Estimates from a network trained on simulations for known or invented materials (not simulated directly):

Within ML-GW (G0W0 from HSE06), trigonal SrMgOsO$_{6}$ [P312, trigonal] is found to have an estimated band gap of 3.11 eV. Within ML-r2SCAN with HSE06 band edges, a V$_{3}$Si/4H-SiC (000-1) Schottky junction (remark: this method failed a lab check) is found to have an electron barrier of 1.28 eV. monoclinic C$_{7}$H$_{7}$ClCuNO [P2$_{1}$/c, monoclinic] was studied in ML-r2SCAN+rVV10, where its hole mass equals 9.4 m_e. KTaO$_{3}$/SrHfO$_{3}$, coherently strained to (001)-oriented NdGaO$_{3}$ was studied in an ML model of a dielectric-dependent hybrid + spin-orbit coupling (remark: this method failed a lab check), where its electron barrier from the first layer into the second equals 2.43 eV. Within ML-r2SCAN+rVV10 with HSE06 band edges, a cubic Nb$_{3}$Pt (110)/tetragonal SnO (001) Schottky contact (remark: this method failed a lab check) is found to have an electron barrier of 0.01 eV. A titanium substitutional on cesium (Ti$_{Cs}$) in orthorhombic CsTaB$_{2}$O$_{6}$ [Pmn2$_{1}$, orthorhombic] was studied in ML-r2SCAN with HSE06 band edges (remark: further charges may be stable), where its transition level above valence band (0/-1) equals 4.49 eV. Within ML-r2SCAN+rVV10 with HSE06 band edges, barium on the aluminum site (Ba$_{Al}$) in orthorhombic Ba$_{3}$Al$_{2}$P$_{4}$ [Pnnm, orthorhombic] (remark: further charges may be stable) is found to have a transition level above valence band (0/-1) of 0.43 eV. monoclinic BaIrCl$_{6}$ [C2/c, monoclinic] was studied in ML-r2SCAN+rVV10, where its energy of formation equals -1.57 eV per atom. Within ML-DFT-r2SCAN, Ca2ScPt4Ge3 [C2/m] is found to have an energy of formation of -0.99 eV per atom. Within ML-DFT-HSE06, substitutional antimony (Sb$_{Te}$) in rhombohedral Te (tellurium) [R-3, rhombohedral] (remark: further charges may be stable) is found to have a transition level above valence band (0/-1) of 0.01 eV. rock-salt InTe (100) on a cubic Si (100) substrate, fit 4 was studied in ML-r2SCAN+rVV10 (remark: this method failed a lab check), where its work of separation equals 1.32 J/m². Within ML-r2SCAN+rVV10, BL NbReTe$_{4}$ (remark: this method failed a lab check) is found to have a work of separation of 0.347 J/m².